Task: estimate the ML-r²SCAN result for BaLuCuSe2S (Cmcm).
Answer: bulk elastic modulus 58 GPa

Q: What does ML-r²SCAN give for Ba21Zn28Fe3Ni2 (Immm)?
A: The bulk elastic modulus is 26.4 GPa.

Task: estimate the ML-r²SCAN result for Mg2Ru2As (P4/mbm).
Answer: bulk elastic modulus 127 GPa

Task: estimate the ML-r2SCAN+rVV10 result for K2PtAs (Cmcm).
Answer: bulk elastic modulus 29.5 GPa

Q: What does ML-r²SCAN give for V4IrP2 (Pnma)?
A: The bulk elastic modulus is 204 GPa.

Q: What does ML-r²SCAN give for Sm3Hf2Ga3Co2C3 (I4/mmm)?
A: The bulk elastic modulus is 117 GPa.

Task: estimate the ML-r2SCAN+U result for BaMn2Ac4O11 (P63/mmc).
Answer: bulk elastic modulus 130 GPa

Task: estimate the ML-r²SCAN result for Zn3Fe3Sn2O14 (P1).
Answer: bulk elastic modulus 156 GPa

Q: What does ML-r2SCAN+U+rVV10 give for MnF4 (P1)?
A: The bulk elastic modulus is 26.6 GPa.

Task: estimate the ML-r²SCAN result for CaMn9Al5Pt22Rh (Imm2).
Answer: bulk elastic modulus 189 GPa

Task: estimate the ML-r²SCAN result for Sr2RhGa7 (P-4m2).
Answer: bulk elastic modulus 67 GPa

Q: What does ML-r2SCAN+rVV10 give for Li2NdSI2Cl13 (C2/m)?
A: The bulk elastic modulus is 15.9 GPa.

Q: What does ML-r2SCAN+U give for Ba3MgMnO5F2 (Pmn2_1)?
A: The bulk elastic modulus is 87 GPa.

Task: estimate the ML-r²SCAN result for AgSr8 (I4/mmm).
Answer: bulk elastic modulus 13.2 GPa

Task: estimate the ML-r²SCAN result for CsSn4As3 (R-3m).
Answer: bulk elastic modulus 30.9 GPa

Task: estimate the ML-r²SCAN result for LaCo2Si2NiMo (P3m1).
Answer: bulk elastic modulus 145 GPa

Q: What does ML-r²SCAN give for U2Re3Ta5 (P4/mnc)?
A: The bulk elastic modulus is 209 GPa.

Q: What does ML-r2SCAN+rVV10 give for Ga7Si14Pd15 (P-1)?
A: The bulk elastic modulus is 142 GPa.

Q: What does ML-r²SCAN give for CaMgNi2P2 (P-3m1)?
A: The bulk elastic modulus is 103 GPa.

Q: What does ML-r²SCAN give for SrLa17Cr6O36 (P1)?
A: The bulk elastic modulus is 142 GPa.

Task: estimate the ML-r²SCAN result for Sc5Ir4Pt (P4/mmm).
Answer: bulk elastic modulus 173 GPa

Q: What does ML-r²SCAN give for Fe5Ge7 (P1)?
A: The bulk elastic modulus is 106 GPa.

Q: What does ML-r²SCAN give for La12Ir2PdPt4 (P-6)?
A: The bulk elastic modulus is 54 GPa.

Q: What does ML-r2SCAN+rVV10 give for SbTe2Br (P-1)?
A: The bulk elastic modulus is 18.0 GPa.

Q: What does ML-r²SCAN give for Pd3Pt3Au2 (C2/m)?
A: The bulk elastic modulus is 205 GPa.

Task: estimate the ML-r2SCAN+rVV10 result for Zn2BiSb3 (P4_1).
Answer: bulk elastic modulus 45.2 GPa

Task: estimate the ML-r²SCAN result for Ac8TlIn7N8 (I4mm).
Answer: bulk elastic modulus 65 GPa

Q: What does ML-r2SCAN+rVV10 give for Pd3Pt2Se2 (R-3m)?
A: The bulk elastic modulus is 132 GPa.

Task: estimate the ML-r²SCAN result for Ba2PuRuO6 (Fm-3m).
Answer: bulk elastic modulus 156 GPa

Task: estimate the ML-r2SCAN+U result for SrCa3Ni2F12 (Pbca).
Answer: bulk elastic modulus 78 GPa

Task: estimate the ML-r²SCAN result for SmTa6Tl2Si6Ni3 (P1).
Answer: bulk elastic modulus 139 GPa

Task: estimate the ML-r²SCAN result for In5V2 (I4/mmm).
Answer: bulk elastic modulus 66 GPa